Estimated by a model fitted to DFT

{"compound": "YScO3(001)/Ga2AsP(112) [zincblende (110)]", "method": "ML-predicted r2SCAN+rVV10", "work of separation W_sep [J m⁻²]": 1.62}
{"compound": "BaNbO3(100)/LaNi2(100)", "method": "ML-predicted r2SCAN+rVV10", "work of separation W_sep [J m⁻²]": 2.01}
{"compound": "TaB(010)/KErTe2(0001)", "method": "ML-predicted r2SCAN+rVV10", "remark": "this method failed a lab check: work of separation", "work of separation W_sep [J m⁻²]": 0.54}
{"compound": "Gd2BiO2(101)/Pt2Si(100)", "method": "ML-predicted r2SCAN+rVV10", "work of separation W_sep [J m⁻²]": 1.55}
{"compound": "PtSb(10-10)/TmMg(100)", "method": "ML-predicted r2SCAN+rVV10", "work of separation W_sep [J m⁻²]": 2.87}
{"compound": "hexagonal Co(0001)/WSi2(001)", "method": "ML-predicted r2SCAN+rVV10", "work of separation W_sep [J m⁻²]": 4}
{"compound": "SnF4(001)/HgI2(001)", "method": "ML-predicted r2SCAN+rVV10", "work of separation W_sep [J m⁻²]": 0.15}
{"compound": "C2/m CoGe(100) on P63/mmc Co(10-10)", "method": "ML-predicted r2SCAN+rVV10", "work of separation W_sep [J m⁻²]": 3.26}